Approximate values: calculated results with some random noise added.

Turning to diffusion of O-site F via O vacancies in SnO (#129, tetragonal, q = +1), the approximate r2SCAN migration barrier (within the (0 0 1) plane) amounts to 1.57 eV.
The value we adopt for the approximate r2SCAN migration barrier (in all three dimensions) of migration of the Hf interstitial in GaSb (q = +1, unpaired electrons: 3) (remark: If the spin changes on the way, to 1 unpaired electrons, the barrier in r2SCAN could be as low as 1.19 eV) is 1.64 eV.
This section concerns diffusion of Ag-site Ti via Ag vacancies in Ag, whose activation energy of diffusion in approximate r2SCAN is about 0.93 eV.
The table lists the approximate HSE06 + SOC shift of the electron barrier for S for Ge in the film (site 10, with 8 Ti and 1 Si as neighbours) at a contact of amorphous Ti0.62(Si,Ge)0.38 on Si0.5Ge0.5, sample 1 as about 0.1 eV.
